Surrogate-model predictions

At the ML-estimated r2SCAN+rVV10 level, the Sn-terminated CaSnO<sub>3</sub> (010) (orthorhombic perovskite type)/Cu (111) interface (remark: this method failed a lab check: a work of adhesion's change between two substrates) shows an interfacial work of separation of 1.6 J/m^2.
According to ML-estimated r2SCAN+rVV10, a film of P<sub>2</sub>O<sub>5</sub> (100) on AgBr (110) has an interfacial work of separation of 0.2 J/m^2.
According to ML-estimated r2SCAN+rVV10, a film of Pd (100) on Ti<sub>6</sub>Ge<sub>5</sub> (010) has an interfacial work of separation of 4.2 J/m^2.
According to ML-estimated r2SCAN+rVV10, I4/mcm Hf2Si(101) on Pnma Nb2C(100) has an interfacial work of separation of 4.2 J/m^2.
At the ML-estimated r2SCAN+rVV10 level, a film of RbLuO<sub>2</sub> (10-14) on BaO<sub>2</sub>H<sub>2</sub> (001) shows an interfacial work of separation of 0.9 J/m^2.
At the ML-estimated r2SCAN+rVV10 level, a film of TiAl (101) on MgAl<sub>2</sub>Se<sub>4</sub> (0001) (remark: this method failed a lab check: work of separation) shows an interfacial work of separation of 0.5 J/m^2.
According to ML-estimated r2SCAN+rVV10, a film of RhTe (10-11) on Bi (01-15) has an interfacial work of separation of 1.3 J/m^2.
According to ML-estimated r2SCAN+rVV10, R-3m RbErS2(10-14) on F-43m AlSb(110) has an interfacial work of separation of 0.5 J/m^2.
At the ML-estimated r2SCAN+rVV10 level, Pm-3m TlBr(100) on Cmc21 Cs2S3(010) shows an interfacial work of separation of 0.5 J/m^2.
According to ML-estimated r2SCAN+rVV10, a film of HoHg (100) on Sr<sub>2</sub>NI (11-20) (remark: this method failed a lab check: work of separation) has an interfacial work of separation of 1.3 J/m^2.
At the ML-estimated r2SCAN+rVV10 level, a film of MnBi (10-10) on TlInS<sub>2</sub> (0001) (remark: this method failed a lab check: work of separation) shows an interfacial work of separation of 0.5 J/m^2.
According to ML-estimated r2SCAN+rVV10, Pm-3m PrHg(110) on Pmmn Cu3Sn(100) has an interfacial work of separation of 2 J/m^2.
According to ML-estimated r2SCAN+rVV10, a film of Al (110) on CaTiO<sub>3</sub> (100) (remark: this method failed a lab check: work of separation) has an interfacial work of separation of 1.5 J/m^2.
According to ML-estimated r2SCAN+rVV10, a film of Ge<sub>2</sub>ON<sub>2</sub> (110) on BaI<sub>2</sub> (100) has an interfacial work of separation of 0.7 J/m^2.
According to ML-estimated r2SCAN+rVV10, a film of Ti (0001) on Xe (100) (remark: this method failed a lab check: work of separation) has an interfacial work of separation of 0.2 J/m^2.
According to ML-estimated r2SCAN+rVV10, Pnma PtSi(101) on Pm-3m LaZn(110) has an interfacial work of separation of 3.1 J/m^2.
At the ML-estimated r2SCAN+rVV10 level, a film of NiB (010) on Sr<sub>3</sub>Sn<sub>2</sub>O<sub>7</sub> (100) (remark: this method failed a lab check: work of separation) shows an interfacial work of separation of 0.8 J/m^2.
According to ML-estimated r2SCAN+rVV10, a film of YAg (110) on Bi<sub>2</sub>Ir<sub>2</sub>O<sub>7</sub> (100) has an interfacial work of separation of 4.1 J/m^2.
According to ML-estimated r2SCAN+rVV10, the W<sub>2</sub>C (101) (ζ-Fe2N type)/Rh (111) interface (remark: this method has passed no lab check, and failed one on pairs that react) has an interfacial work of separation of 4.9 J/m^2.
At the ML-estimated r2SCAN+rVV10 level, I4/mmm Pt2Si(112) on P63/mmc Be(0001) shows an interfacial work of separation of 3.2 J/m^2.
At the ML-estimated r2SCAN+rVV10 level, a film of BaPdS<sub>2</sub> (110) on SnTe (110) shows an interfacial work of separation of 0.5 J/m^2.
According to ML-estimated r2SCAN+rVV10, Cd(0001) on VC(001) (rock salt structure) (remark: this method has passed no lab check, and failed one on pairs that react) has an interfacial work of separation of 1 J/m^2.
According to ML-estimated r2SCAN+rVV10, a film of RuAl (111) on hexagonal ZnS (0001)B (remark: this method failed a lab check: work of separation) has an interfacial work of separation of 2.3 J/m^2.
At the ML-estimated r2SCAN+rVV10 level, a film of cubic TaN (100) on SiS<sub>2</sub> (110) (remark: this method failed a lab check: work of separation) shows an interfacial work of separation of 0.5 J/m^2.